Estimated by a model fitted to DFT

* Si (elemental silicon), complex of chromium at an interstitial site and iron at an interstitial site: ML-estimated DFT-HSE06 (remark: shallow levels aren't counted) transition level above valence band (+1/0) 1.03 eV
* InP (indium monophosphide), complex of a tin atom occupying an indium lattice site and a tantalum atom occupying an indium lattice site: ML-estimated DFT-HSE06 (remark: shallow levels aren't counted) transition level above valence band (+3/+2) 0.68 eV
* 4H-SiC (P63mc), Br on C's site next to C on Si's site: ML-DFT-HSE06 (remark: shallow levels aren't counted) transition level above valence band (0/-1) 2.9 eV
* α-quartz silicon(IV) oxide, complex of a lutetium atom occupying a silicon lattice site and a sulfur atom occupying an oxygen lattice site: ML-estimated DFT-HSE06 (remark: shallow levels aren't counted) transition level above valence band (+2/+1) 1.35 eV
* wurtzite GaN (P63mc), Ca on Ga's site next to interstitial C: estimated DFT-HSE06 (remark: shallow levels aren't counted) transition level above valence band (+1/0) 1.73 eV
* anatase titanium(IV) oxide, complex of an antimony atom occupying a titanium lattice site and a strontium atom occupying a titanium lattice site: ML-predicted DFT-HSE06 (remark: shallow levels aren't counted) transition level above valence band (+1/-1) 1.3 eV
* alpha-Al2O3 (R-3c), La on Al's site next to interstitial Na: ML-DFT-HSE06 (remark: shallow levels aren't counted) transition level above valence band (+2/+1) 0.56 eV
* bixbyite diindium trioxide (Ia-3), complex of a niobium atom occupying an indium lattice site and a zinc atom occupying an indium lattice site: estimated DFT-HSE06 (remark: shallow levels aren't counted) transition level above valence band (+2/+1) 0.19 eV
* wurtzite BeO (P63mc), Hf on Be's site next to interstitial F: ML-estimated DFT-HSE06 (remark: shallow levels aren't counted) transition level above valence band (-1/-2) 8.63 eV
* monoclinic zirconium(IV) oxide, complex of a lanthanum atom occupying a zirconium lattice site and a tungsten atom occupying a zirconium lattice site: surrogate DFT-HSE06 (remark: shallow levels aren't counted) transition level above valence band (-1/-2) 4.96 eV
* baddeleyite-type hafnium(IV) oxide, complex of a niobium atom occupying a hafnium lattice site and vanadium at an interstitial site: ML-predicted DFT-HSE06 (remark: shallow levels aren't counted) transition level above valence band (-1/-2) 5.16 eV
* cubic scandium sesquioxide, complex of a phosphorus atom occupying a scandium lattice site and a tungsten atom occupying a scandium lattice site: estimated DFT-HSE06 (remark: shallow levels aren't counted) transition level above valence band (-2/-3) 5.15 eV
* tetragonal strontium titanium trioxide, complex of a zinc atom occupying a strontium lattice site and chromium at an interstitial site: surrogate DFT-HSE06 (remark: shallow levels aren't counted) transition level above valence band (+3/+2) 1.64 eV
* beta-gallium sesquioxide, complex of a hafnium atom occupying a gallium lattice site and a niobium atom occupying a gallium lattice site: ML-DFT-HSE06 (remark: shallow levels aren't counted) transition level above valence band (+2/+1) 3.17 eV
* 2H-MoS2 (P63/mmc), vacancy of S next to interstitial Na: estimated DFT-HSE06 (remark: shallow levels aren't counted) transition level above valence band (+1/0) 0.34 eV
* MgO (magnesium monoxide), complex of an arsenic atom occupying a magnesium lattice site and nitrogen at an interstitial site: surrogate DFT-HSE06 (remark: shallow levels aren't counted) transition level above valence band (+5/+4) 0.03 eV